Estimates from a network trained on simulations for possibly hypothetical materials:

Within ML-r2SCAN+rVV10 with HSE06 band edges, I4/mmm Sr4As2O(001) on F-43m GaAs(110), fit 2 is found to have a valence band offset of Sr$_4$As$_2$O with respect to GaAs of 0.04 eV.
a cubic GaP(111)B/trigonal AgScSe$_2$(10-10) stack, lattice match 2 was studied in ML-r2SCAN+rVV10 with HSE06 band edges, where its valence band offset of GaP with respect to AgScSe$_2$ equals -0.23 eV.
Within ML-r2SCAN+rVV10 with HSE06 band edges, an orthorhombic BeSiN$_2$(010)/tetragonal RbAgO(100) stack is found to have a valence band offset of BeSiN$_2$ with respect to RbAgO of -0.51 eV.
Within ML-r2SCAN+rVV10 with HSE06 band edges, a tetragonal AlInP$_2$(100) [zincblende (110)]/orthorhombic CsS(010) stack, lattice match 2 is found to have a valence band offset of AlInP$_2$ with respect to CsS of 0.16 eV.
a cubic K$_2$PdCl$_6$(111)/cubic Mg$_2$Sn(111) stack was studied in ML-r2SCAN+rVV10 with HSE06 band edges, where its valence band offset of K$_2$PdCl$_6$ with respect to Mg$_2$Sn equals -2.02 eV.
Within ML-r2SCAN+rVV10 with HSE06 band edges, an orthorhombic Cs$_2$P$_3$(111)/rhombohedral RhF$_3$(0001) stack is found to have a valence band offset of Cs$_2$P$_3$ with respect to RhF$_3$ of 1.92 eV.
Within ML-r2SCAN+rVV10 with HSE06 band edges, a tetragonal La$_2$O$_2$Te(101)/orthorhombic Y$_3$TaO$_7$(100) stack is found to have a valence band offset of La$_2$O$_2$Te with respect to Y$_3$TaO$_7$ of 2.41 eV.
P-4m2 AlInP2(100) [zincblende (110)] on 4H SiC(11-20) was studied in ML-r2SCAN+rVV10 with HSE06 band edges, where its valence band offset of AlInP$_2$ with respect to SiC equals 0.49 eV.
Within ML-r2SCAN+rVV10 with HSE06 band edges, Fm-3m NaF(100) on I4/mmm Ba2ZnN2(101) is found to have a valence band offset of NaF with respect to Ba$_2$ZnN$_2$ of -5.76 eV.
an orthorhombic Sb$_2$S$_3$(100)/monoclinic ScNbO$_4$(110) stack, lattice match 2 was studied in ML-r2SCAN+rVV10 with HSE06 band edges, where its valence band offset of Sb$_2$S$_3$ with respect to ScNbO$_4$ equals 2.36 eV.
Within ML-r2SCAN+rVV10 with HSE06 band edges, an orthorhombic BaZnF$_4$(010)/ScAlAs$_2$(110) (Pmc2$_1$) [wurtzite (10-10)] stack is found to have a valence band offset of BaZnF$_4$ with respect to ScAlAs$_2$ of -5.31 eV.
an orthorhombic Sb$_2$Se$_3$(100)/monoclinic Cu$_2$GeS$_3$(010) stack, lattice match 2 was studied in ML-r2SCAN+rVV10 with HSE06 band edges, where its valence band offset of Sb$_2$Se$_3$ with respect to Cu$_2$GeS$_3$ equals -0.52 eV.
a cubic Dy$_2$O$_3$(110)/tetragonal InGaSb$_2$(001) [zincblende (100)] stack was studied in ML-r2SCAN+rVV10 with HSE06 band edges (remark: 4f levels left out), where its valence band offset of Dy$_2$O$_3$ with respect to InGaSb$_2$ equals -3.45 eV.
Within ML-r2SCAN+rVV10 with HSE06 band edges, an orthorhombic Sr$_3$Sn$_2$O$_7$(100)/trigonal Sm$_2$O$_2$Se(01-11) stack (remark: 4f levels left out) is found to have a valence band offset of Sr$_3$Sn$_2$O$_7$ with respect to Sm$_2$O$_2$Se of -2.02 eV.
a cubic RbCl(100)/cubic GaN(100) stack was studied in ML-r2SCAN+rVV10 with HSE06 band edges, where its valence band offset of RbCl with respect to GaN equals -3.09 eV.
an InSe(0001) (P-6m2)/cubic AlSb(100) stack was studied in ML-r2SCAN+rVV10 with HSE06 band edges, where its valence band offset of InSe with respect to AlSb equals -0.87 eV.
Within ML-r2SCAN+rVV10 with HSE06 band edges, a cubic ThO$_2$(110)/rhombohedral KLaO$_2$(0001) stack is found to have a valence band offset of ThO$_2$ with respect to KLaO$_2$ of -1.51 eV.
a cubic ZnSe(111)B/tetragonal HfGeO$_4$(001) stack was studied in ML-r2SCAN+rVV10 with HSE06 band edges, where its valence band offset of ZnSe with respect to HfGeO$_4$ equals 3.60 eV.
Within ML-r2SCAN+rVV10 with HSE06 band edges, a cubic BaF$_2$(110)/Ba$_4$P$_2$O(001) (I4/mmm) stack is found to have a valence band offset of BaF$_2$ with respect to Ba$_4$P$_2$O of -6.04 eV.
P-4m2 InGaSb2(100) [zincblende (110)] on I4/mmm Sr2TiO4(001) was studied in ML-r2SCAN+rVV10 with HSE06 band edges, where its valence band offset of InGaSb$_2$ with respect to Sr$_2$TiO$_4$ equals 2.74 eV.
a trigonal Sm$_2$O$_2$Se(01-11)/orthorhombic CsPbBr$_3$(010) stack was studied in ML-r2SCAN+rVV10 with HSE06 band edges (remark: 4f levels left out), where its valence band offset of Sm$_2$O$_2$Se with respect to CsPbBr$_3$ equals -0.01 eV.
P63mc CdSe(10-10) on Ia-3 In2O3(100) was studied in ML-r2SCAN+rVV10 with HSE06 band edges, where its valence band offset of CdSe with respect to In$_2$O$_3$ equals 1.73 eV.
C2/m ZnV2O6(001) on R-3c Al2O3(0001), fit 2 was studied in ML-r2SCAN+rVV10 with HSE06 band edges, where its valence band offset of ZnV$_2$O$_6$ with respect to Al$_2$O$_3$ equals -0.39 eV.
an orthorhombic Sn$_2$S$_3$(001)/orthorhombic CaSO$_4$(100) stack was studied in ML-r2SCAN+rVV10 with HSE06 band edges, where its valence band offset of Sn$_2$S$_3$ with respect to CaSO$_4$ equals 3.37 eV.
Within ML-r2SCAN+rVV10 with HSE06 band edges, a monoclinic ZrO$_2$(111)/orthorhombic Bi$_2$GeO$_5$(100) stack is found to have a valence band offset of ZrO$_2$ with respect to Bi$_2$GeO$_5$ of -0.05 eV.
P-3m1 Ba3MgNb2O9(01-11) on Pnma MoO3(100) was studied in ML-r2SCAN+rVV10 with HSE06 band edges, where its valence band offset of Ba$_3$MgNb$_2$O$_9$ with respect to MoO$_3$ equals 2.04 eV.
a cubic BaTe(100)/rhombohedral BiFeO$_3$(11-20) stack was studied in ML-r2SCAN+rVV10 with HSE06 band edges, where its valence band offset of BaTe with respect to BiFeO$_3$ equals 1.69 eV.
Within ML-r2SCAN+rVV10 with HSE06 band edges, I41/amd CaCrO4(110) on R-3m GeSb2Te4(0001) is found to have a valence band offset of CaCrO$_4$ with respect to GeSb$_2$Te$_4$ of -3.52 eV.
Within ML-r2SCAN+rVV10 with HSE06 band edges, a cubic BaF$_2$(111)/cubic GaAs(110) stack is found to have a valence band offset of BaF$_2$ with respect to GaAs of -5.58 eV.
Within ML-r2SCAN+rVV10 with HSE06 band edges, a trigonal SnSe$_2$(0001)/rhombohedral KErS$_2$(0001) stack (remark: 4f levels left out) is found to have a valence band offset of SnSe$_2$ with respect to KErS$_2$ of -0.85 eV.
a cubic RuSi(100)/trigonal Pr$_2$O$_3$(0001) stack was studied in ML-r2SCAN+rVV10 with HSE06 band edges (remark: 4f levels left out), where its valence band offset of RuSi with respect to Pr$_2$O$_3$ equals 2.70 eV.
Within ML-r2SCAN+rVV10 with HSE06 band edges, an orthorhombic MoO$_3$(100)/cubic ZrO$_2$(110) stack is found to have a valence band offset of MoO$_3$ with respect to ZrO$_2$ of -2.08 eV.